C16H28Cl2Pt in P-1; ML-r2SCAN+rVV10; effective mass of holes: 19 m0
cubic Tl4BrCl3 in No. 229; ML-r2SCAN+rVV10; effective mass of holes: 0.4 m0
Rb3ScS3 in C2/m; ML-r2SCAN+rVV10; effective mass of holes: 7 m0
Bi2MgO5 in Pbca; ML-r2SCAN; effective mass of holes: 6 m0
orthorhombic B5As3Te3 in No. 25; ML-r2SCAN; effective mass of holes: 0.32 m0
Sn2AtBr5 in Amm2; ML-r2SCAN+rVV10; effective mass of holes: 0.9 m0
tetragonal K2MgNiF6 in No. 121; ML-r2SCAN+U; effective mass of holes: 15 m0
SrSc2TiS6 in C2/m; ML-HSE06 with spin-orbit coupling where it matters, averaged at 300 K, over all directions; HSE06 mean hole effective mass mh*: 0.6 m0
C4H8CdO6 in P21/c; ML-r2SCAN+rVV10; effective mass of holes: 6 m0
monoclinic Cs2Li3AuO4 in No. 12; ML-r2SCAN; effective mass of holes: 4 m0
monoclinic Ga2SiN3 in No. 14; ML-r2SCAN; effective mass of holes: 1.5 m0
monoclinic NiSn2F6 in No. 15; ML-r2SCAN+U; effective mass of holes: 3 m0
orthorhombic LiCu2GeO3N in No. 31; an ML model of a calculation of effective masses (r2SCAN on HSE06's structure, without spin-orbit coupling); direction-averaged hole mass: 2.5 m0
orthorhombic HgAs2S4 in No. 53; an ML model of a calculation of effective masses (r2SCAN on HSE06's structure, without spin-orbit coupling); direction-averaged hole mass: 1.1 m0
KZnPO4 in Pna21; ML-r2SCAN; effective mass of holes: 7 m0
glaserite-type Rb3YV2O8; ML-r2SCAN+U; effective mass of holes: 5 m0